| crystal | symmetry | theory | elastic modulus c11 [GPa] |
|---|---|---|---|
| hexagonal ordered Sr0.5Ca0.5MgW3 | #193 | ML-DFT-r2SCAN | 193 |
| tetragonal Ti4Nb3Te24Pt9 | #99 | ML-DFT-r2SCAN | 84 |
| monoclinic KZr4O8 | #4 | ML-r²SCAN+U | 194 |
| Zr4TeRu | I422 | ML-DFT-r2SCAN | 161 |
| triclinic Cd15Bi14O36 | #1 | ML-DFT-r2SCAN | 97 |
| tetragonal SrSe2O4 | #88 | ML-r²SCAN+U | 62 |
| V4Nb3Ru4 | C2/m | ML-DFT-r2SCAN | 369 |
| hexagonal Ba4Zn3Ge5 | #187 | ML-DFT-r2SCAN | 90 |
| orthorhombic SrFeBiSeO6 | #35 | ML-DFT-r2SCAN | 163 |
| Ru3PdGa4 | I4/mmm | ML-DFT-r2SCAN | 347 |
| rhombohedral Y4GeTe3 | #166 | ML-r²SCAN+rVV10 | 114 |
| Sc3Pd2Al | P4/mmm | ML-DFT-r2SCAN | 143 |
| monoclinic Li3In4P2N3 | #4 | ML-r²SCAN+rVV10 and r²SCAN | 146 |
| hexagonal Sc6GaSn2 | #189 | ML-DFT-r2SCAN | 132 |
| tetragonal Zn2SbSiAs4 | #121 | ML-DFT-r2SCAN | 87 |
| Sc2Zn14NiGe3Mo4W | C2/m | ML-DFT-r2SCAN | 237 |
| SrHgGeSe4 | Ama2 | ML-r²SCAN+rVV10 and r²SCAN | 55 |
| rhombohedral C12F12Cl2N2Sr | #160 | ML-r²SCAN+rVV10 | 25 |
| SrZnPdGa2 | P4/nmm | ML-DFT-r2SCAN | 112 |
| orthorhombic Ca2Co2In | #65 | ML-DFT-r2SCAN | 93 |
| W4ZnAl | P4/mcc | ML-DFT-r2SCAN | 422 |
| rhombohedral C21H21OV | #146 | ML-r²SCAN+rVV10 | 21 |
| triclinic C12H18Fe3P4O18 | #2 | ML-r²SCAN+U+rVV10 | 52 |
| tetragonal Ca2Rh4ZnSn3 | #115 | ML-DFT-r2SCAN | 132 |
| La10MgAlAg2SbPt4 | P4/mmm | ML-DFT-r2SCAN | 83 |
| rhombohedral ZnHfN2 | #146 | ML-DFT-r2SCAN | 306 |
| YCr4Co6 | I-42m | ML-DFT-r2SCAN | 203 |
| SrInGa | Imm2 | ML-DFT-r2SCAN | 82 |
| tetragonal MnIn6Cu2SbAu6 | #111 | ML-DFT-r2SCAN | 112 |
| orthorhombic SrAg2In5 | #71 | ML-DFT-r2SCAN | 74 |
| monoclinic Mg4CoZn2 | #12 | ML-DFT-r2SCAN | 99 |
| Sr3Co4Si4 | I-43m | ML-DFT-r2SCAN | 163 |